Calculated results with some random noise added

Compound, Case, Method, Remark, +3/+1 ionization level above the VBM [eV]
m-HfO2, nearest-neighbor pair of Sc substituting for Hf and S substituting for O, approximate HSE06, a level of S_O–Sc_Hf may be missing, 2.21